None of the values below was calculated or measured; each is a machine-learned estimate of what the named method would yield. Some random noise has been added.

According to ML-predicted HSE06, the complex binding energy (sum of the two neutral formation energies minus that of the neutral pair) for silicon with the In-on-Si substitution sitting right next to Mo at a site normally held by Si equals 0.3 eV.
The ML-predicted HSE06 data give the defect-pair binding energy for vanadium substituting for Ge paired with one Fe atom in place of a host Si atom at nearest-neighbour distance in SiGe, ordered as zinc blende (the real alloy is random) (remark: all defects neutral) as 2.9 eV.
With ML-predicted HSE06, the association energy (energy released on pairing, with all species neutral) for a substitutional Au atom and a substitutional Pd atom in adjacent positions in the germanium lattice is 0.21 eV.
The ML-predicted HSE06 number for the cluster binding energy (isolated neutral vacancy and dopants minus the neutral cluster) of a vacancy with three N and one B on neighbouring lattice sites in silicon is 8.4 eV.
According to ML-predicted HSE06, the capture energy (drop in energy on adding one neutral interstitial to the neutral cluster) for a vacancy whose nearest neighbours include four S in silicon with one Fe atom in an interstitial position attached equals about 0.95 eV.
For reference, the ML-predicted HSE06 pair dissociation energy (energy needed to split the neutral pair into isolated neutral defects) for a complex of one vanadium atom in an interstitial position and substitutional Mo on the Si site at nearest-neighbour separation in Si (Fd-3m) is 2.46 eV.
The table lists the ML-predicted HSE06 total cluster binding energy for a vacancy whose nearest neighbours include three Mg and one S in silicon (remark: all defects neutral) as 6.8 eV.
ML-predicted HSE06 neutral binding energy (referenced to the two isolated neutral defects, positive if pairing is favoured) for the Mo interstitial next to Cu at an interstitial site in germanium: 1.0 eV.
